Predictions of a model fitted to DFT for real and hypothetical materials:

a-SiO2/a-HfO2 (oxide layer: 75% Rb + 25% In) by ML-r2SCAN (remark: a learned potential made the glass; this method failed a lab check; the HfO2 is largely crystalline) → Vt shift -1.71 V
amorphous SiO2/HfO2 with an oxide layer of 75% B and 25% Te by ML-r2SCAN (remark: a learned potential made the glass; this method failed a lab check; the HfO2 is largely crystalline) → Vt shift -0.57 V
a-SiO2/a-HfO2 (oxide layer: 50% Eu + 50% Nb) by ML-r2SCAN (remark: a learned potential made the glass; this method failed a lab check; the HfO2 is largely crystalline) → Vt shift -0.24 V
amorphous SiO2/HfO2 with an oxide layer of 75% Na and 25% Sr by ML-r2SCAN (remark: a learned potential made the glass; this method failed a lab check; the HfO2 is largely crystalline) → Vt shift -1.53 V
a-SiO2/a-HfO2 (oxide layer: 75% Sc + 25% Cs) by ML-r2SCAN (remark: a learned potential made the glass; this method failed a lab check; the HfO2 is largely crystalline) → Vt shift -0.63 V
a-SiO2/a-HfO2 (oxide layer: 75% Tl + 25% La) by ML-r2SCAN (remark: a learned potential made the glass; this method failed a lab check; the HfO2 is largely crystalline) → Vt shift -1.06 V
a-SiO2/a-HfO2 (oxide layer: 75% La + 25% V) by ML-r2SCAN (remark: a learned potential made the glass; this method failed a lab check; the HfO2 is largely crystalline) → Vt shift -0.50 V
amorphous SiO2/HfO2 with an oxide layer of 50% Nb and 50% Tl by ML-r2SCAN (remark: a learned potential made the glass; this method failed a lab check; the HfO2 is largely crystalline) → Vt shift -0.64 V
a-SiO2/a-HfO2 (oxide layer: 75% Cs + 25% Al) by ML-r2SCAN (remark: a learned potential made the glass; this method failed a lab check; the HfO2 is largely crystalline) → Vt shift -1.75 V
amorphous SiO2/HfO2 with an oxide layer of 75% Ga and 25% Mo by ML-r2SCAN (remark: a learned potential made the glass; this method failed a lab check; the HfO2 is largely crystalline) → Vt shift 0.09 V
a-SiO2/a-HfO2 (oxide layer: 75% Ho + 25% Sm) by ML-r2SCAN (remark: a learned potential made the glass; this method failed a lab check; the HfO2 is largely crystalline) → Vt shift -0.38 V
a-SiO2/a-HfO2 (oxide layer: 50% Mo + 50% Ga) by ML-r2SCAN (remark: a learned potential made the glass; this method failed a lab check; the HfO2 is largely crystalline) → Vt shift -0.02 V
a-SiO2/a-HfO2 (oxide layer: 75% Ta + 25% K) by ML-r2SCAN (remark: a learned potential made the glass; this method failed a lab check; the HfO2 is largely crystalline) → Vt shift -0.76 V
a-SiO2/a-HfO2 (oxide layer: 75% Rb + 25% La) by ML-r2SCAN (remark: a learned potential made the glass; this method failed a lab check; the HfO2 is largely crystalline) → Vt shift -1.81 V
a-SiO2/a-HfO2 (oxide layer: 75% Gd + 25% Ti) by ML-r2SCAN (remark: a learned potential made the glass; this method failed a lab check; the HfO2 is largely crystalline) → Vt shift -0.32 V